None of the values below was calculated or measured; each is a machine-learned estimate of what the named method would yield. Some random noise has been added.

System: substitutional Ru on the Si site neighboring substitutional Sn on the Si site in zinc-blende SiGe (an ordered alloy); functional: ML-estimated HSE06; binding energy (positive if they attract) (between neutral defects): about 0.05 eV.
Evaluating the pair binding energy (energy released on pairing) for neutral pair from neutral constituents for Ag on Ge's site next to H on Ge's site in diamond-cubic Ge (Fd-3m) with ML-estimated HSE06 gives 1.6 eV.
The relaxed separation energy per unit area obtained with ML-estimated r2SCAN for a film of titanium nitride (001) on polar orthorhombic hafnia-structured hafnium oxide (100) with 11.9 atoms of nitrogen per square nanometre at the interface (remark: not checked against measurements) is 0.2 J/m².
ML-estimated r²SCAN+rVV10 predicts the relaxed separation work for an overlayer of indium(101) on lanthanum oxyorthosilicate (1̄01) with a sheet density of 1.3e15 fluorine atoms per cm² at the buried interface (remark: this method failed a lab check: a work of adhesion's change between two substrates) to be 1.2 J/m².
In the case of a vacancy with three C and one In on neighbouring lattice sites in diamond cubic Si (Fd-3m) (remark: all defects neutral), the total binding energy from ML-estimated HSE06 is 2.7 eV.
